compound	space group	functional	effective mass of electrons [mₑ]
C3H6F3O3BiW2	P-1	ML-r2SCAN+rVV10	3.1
H10C13S6N6	R-3	ML-r2SCAN meta-GGA	6.4
SrSeF6	Fm-3m	ML-r2SCAN meta-GGA	1.79
Ba3Zr2S7	C2	ML-r2SCAN+rVV10	0.36
Cs4OAt2	Pbam	ML-r2SCAN+rVV10	0.34
(PH4)Cl·3HF	R3	ML-r2SCAN+rVV10	0.78
Ac2BrF5	Immm	ML-r2SCAN meta-GGA	0.50
Cd2ZnSe3	Cmc21	ML-r2SCAN+rVV10	0.113
CeCa7As3N3	P-1	ML-r2SCAN+rVV10	8.5
Li3Rb2ReO6	C2/m	ML-r2SCAN meta-GGA	1.80
C18H18N2S2	Cc	ML-r2SCAN+rVV10	4.5
Ca4N2HBr	R-3m	ML-r2SCAN meta-GGA	1.04